Properties predicted by machine learning for materials that may not exist (not calculations):

Compound  Space group  Method  C33 [GPa]
LaHf₂NiAg₂Pt  I4/mmm, No. 139  ML-r²SCAN  152
intermetallic DyPdZn  P-62m, No. 189  ML-r²SCAN  120
Sr3RhAl3Si2  P-62m  ML-r²SCAN  111
Zn₄Bi₆S₇O₇  I-4m2, No. 119  ML-r2SCAN+U  96
intermetallic Hf₄AuSn₃  Pmm2, No. 25  ML-r²SCAN  214
KTlHg₂Te₄ (potassium thallium mercury telluride)  I-42m, No. 121  ML-r2SCAN+rVV10  36
intermetallic LaAuPd  P6₃/mmc, No. 194  ML-r²SCAN  103
intermetallic Sc₂Ru₃Mg  P-3m1, No. 164  ML-r²SCAN  229
LiHgPb2  Cmmm  ML-r²SCAN  53
CsUVO6  P21/c  ML-r²SCAN  66
HfBaNi4Al2  P-6m2  ML-r²SCAN  126
Ca₄CoTaO₈ (calcium cobalt tantalum oxide)  Cmmm, No. 65  ML-r2SCAN+U  304